Calculated results with some random noise added

Within approximate HSE06, Si on Ga's site next to interstitial O in crystalline InGaZnO4, with Ga and Zn ordered in rows is found to have a neutral complex dissociation energy of -0.12 eV. Within approximate HSE06, carbon substituting for gallium paired with lithium at a gallium site in wurtzite GaN is found to have a transition level above valence band (0/-1) of 1.59 eV. The C_O-F_O pair in Hf0.5Zr0.5O2 in hafnia's polar orthorhombic form, with Hf and Zr in alternate (001) planes was studied in approximate HSE06, where its binding energy, neutral complex from neutral partners equals 2.65 eV. A nearest-neighbor pair of Li at a Ga site and a Ca_Ga substitution in β-Ga2O3 was studied in approximate HSE06, where its energy released by the reaction Ca_Ga(-1) + Li_Ga(-1) → Ca_Ga–Li_Ga(-2) equals 0.23 eV. The V_O defect paired with the B-on-Si substitution at nearest-neighbour distance in hafnon (HfSiO4) was studied in approximate HSE06, where its +1/0 thermodynamic level (from VBM) equals 5.13 eV. The interstitial Zr atom with charge +4 in YF3 (Pnma) (orthorhombic) was studied in approximate r2SCAN (remark: The lowest form's or the saddle's largest moves, in the smaller cell and then in HSE06, add up to over 0.8 Å, so HSE06's value is less sure), where its migration energy (along [0 1 0]) equals 1.14 eV. Within approximate r2SCAN, Fe atom at an interstitial site carrying total charge +2 in SiC (4H) (remark: At the highest saddle the closed shell isn't the lowest electronic state; If the spin changes on the way, to 4 unpaired electrons, the barrier in r2SCAN could be as low as 2.48 eV; If the spin changes on the way, to 4 unpaired electrons, the barrier in HSE06 could be as low as 2.27 eV; If the spin changes on the way, to 2 unpaired electrons, the barrier in r2SCAN in the smaller cell could be as low as 2.63 eV) is found to have a diffusion barrier (within the (0 0 1) plane) of 3.15 eV. Interstitial N atoms with charge +1 in rock-salt MgO (unpaired electrons: 2) was studied in approximate r2SCAN, where its migration enthalpy (in all three dimensions) equals 2.12 eV.